Rough figures, taken from calculations and perturbed at random

| compound | symmetry | case | method | remark | result |
|---|---|---|---|---|---|
| InGaZnO4 | P2/m | N on O's site next to Sn on Ga's site, an ordered alloy | approximate HSE | - | binding energy for (N_O–Sn_Ga)⁰ formed from N_O⁻ + Sn_Ga⁺ (positive if bound) 0.88 eV |
| monoclinic HfO2 | P21/c | C on O's site next to Lu on Hf's site | approximate HSE | - | binding energy for (C_O–Lu_Hf)⁰ formed from C_O⁺ + Lu_Hf⁻ (positive if bound) 0.71 eV |
| monoclinic zirconia | P21/c | nitrogen incorporated on the oxygen sublattice complexed with niobium incorporated on the zirconium sublattice | approximate HSE | - | binding energy for (N_O–Nb_Zr)⁻ formed from N_O⁻ + Nb_Zr⁰ (positive if bound) 0.38 eV |
| hexagonal La2O3 | P-3m1 | N on O's site next to Sr on La's site | approximate HSE | the host may rearrange around N_O–Sr_La(+2); the host may rearrange around N_O(+3); N_O(+3) may not be converged | binding energy for (N_O–Sr_La)²⁺ formed from N_O³⁺ + Sr_La⁻ (positive if bound) 0.54 eV |
| Ge (germanium) | - | bismuth on a lattice site complexed with indium on a lattice site | approximate HSE | - | binding energy for neutral pair from neutral constituents (positive if bound) 1.31 eV |
| beta-gallium oxide | C2/m | indium incorporated on the gallium sublattice complexed with lithium incorporated on the gallium sublattice | approximate HSE | - | binding energy for (In_Ga–Li_Ga)²⁻ formed from In_Ga⁰ + Li_Ga²⁻ (positive if bound) 0.4 eV |
| HfZrO4 | Pc | Al on Zr's site next to Sc on Hf's site, an ordered alloy | approximate HSE | Al_Zr–Sc_Hf(+2) can rearrange into a lower defect; the host may rearrange around Al_Zr–Sc_Hf(+2); Al_Zr–Sc_Hf can rearrange into a lower defect; the host may rearrange around Al_Zr(+1); the host may rearrange around Sc_Hf(+1) | binding energy for (Al_Zr–Sc_Hf)²⁺ formed from Al_Zr⁺ + Sc_Hf⁺ (positive if bound) 0.64 eV |
| 4H-SiC | P63mc | vacancy of C next to a vacancy of Si | approximate HSE | v_Si can rearrange into a lower defect | binding energy for (V_C–V_Si)⁺ formed from V_C²⁺ + V_Si⁻ (positive if bound) 3.06 eV |
| wurtzite GaN | P63mc | As on N's site next to Ge on Ga's site | approximate HSE | - | binding energy for (As_N–Ge_Ga)⁺ formed from As_N⁰ + Ge_Ga⁺ (positive if bound) 0.22 eV |
| rutile titanium dioxide | - | aluminum incorporated on the titanium sublattice complexed with the hydrogen interstitial | approximate HSE | sensitive to the host's soft mode | binding energy for neutral pair from neutral constituents (positive if bound) 2.58 eV |
| Si (silicon) | - | indium on a lattice site complexed with the hydrogen interstitial | approximate HSE | - | binding energy for (In_Si–H_i)⁰ formed from In_Si⁻ + H_i⁺ (positive if bound) 0.96 eV |
| ZnO (zinc oxide) | - | nitrogen incorporated on the oxygen sublattice complexed with sulfur incorporated on the oxygen sublattice | approximate HSE | N_O–S_O can rearrange into a lower defect | binding energy for (N_O–S_O)⁰ formed from N_O⁰ + S_O⁰ (positive if bound) 0.63 eV |
| zinc-blende InP | F-43m | N on P's site next to O on P's site | approximate HSE | - | binding energy for neutral pair from neutral constituents (positive if bound) 0.02 eV |
| beta-silicon nitride | P63/m | carbon incorporated on the nitrogen sublattice complexed with carbon incorporated on the nitrogen sublattice | approximate HSE | - | binding energy for (C_N–C_N)²⁻ formed from C_N⁻ + C_N⁻ (positive if bound) -1.03 eV |
| α-tin monoxide | - | fluorine incorporated on the oxygen sublattice complexed with the hydrogen interstitial | approximate HSE | - | binding energy for (F_O–H_i)²⁺ formed from F_O⁺ + H_i⁺ (positive if bound) -0.1 eV |
| zinc-blende GaAs | F-43m | Ga on As's site next to Zn on Ga's site | approximate HSE | - | binding energy for (Ga_As–Zn_Ga)⁰ formed from Ga_As⁺ + Zn_Ga⁻ (positive if bound) 1.29 eV |
| zinc-blende ZnSe | F-43m | N on Se's site next to a vacancy of Se | approximate HSE | - | binding energy for (N_Se–V_Se)⁺ formed from N_Se⁻ + V_Se²⁺ (positive if bound) 0.95 eV |
| α-quartz SiO2 | P3221 | F on O's site next to Sn on Si's site | approximate HSE | - | binding energy for (F_O–Sn_Si)⁺ formed from F_O⁺ + Sn_Si⁰ (positive if bound) 0.1 eV |
| wurtzite AlN | P63mc | Mg on Al's site next to Zn on Al's site | approximate HSE | - | binding energy for (Mg_Al–Zn_Al)⁰ formed from Mg_Al⁰ + Zn_Al⁰ (positive if bound) 0.53 eV |
| bixbyite In2O3 | Ia-3 | C on O's site next to Hf on In's site | approximate HSE | C_O–Hf_In(+2) has rearranged away from the named sites | binding energy for (C_O–Hf_In)²⁺ formed from C_O²⁺ + Hf_In⁺ + e⁻ (positive if bound) -0.28 eV |
| MgO (magnesium oxide) | - | aluminum incorporated on the magnesium sublattice complexed with sodium incorporated on the magnesium sublattice | approximate HSE | - | binding energy for (Al_Mg–Na_Mg)⁰ formed from Al_Mg⁺ + Na_Mg⁻ (positive if bound) 0.34 eV |
| sapphire (alumina) | - | carbon incorporated on the oxygen sublattice complexed with titanium incorporated on the aluminum sublattice | approximate HSE | C_O–Ti_Al(-3) has rearranged away from the named sites | binding energy for (C_O–Ti_Al)³⁻ formed from C_O²⁻ + Ti_Al⁻ (positive if bound) -0.75 eV |
| CuAu-I ordered InGaAs2 | P-4m2 | Be on Ga's site next to a vacancy of Ga, an ordered alloy | approximate HSE | Be_Ga–v_Ga(0) can rearrange into a lower defect; the host may rearrange around Be_Ga–v_Ga(0); Be_Ga–v_Ga can rearrange into a lower defect; v_Ga can rearrange into a lower defect | binding energy for neutral pair from neutral constituents (positive if bound) 0.48 eV |
| GaP (gallium phosphide) | - | silicon incorporated on the gallium sublattice complexed with the phosphorus vacancy | approximate HSE | Si_Ga–v_P can rearrange into a lower defect; v_P can rearrange into a lower defect | binding energy for Fermi level in the middle of the gap (positive if bound) 0.03 eV |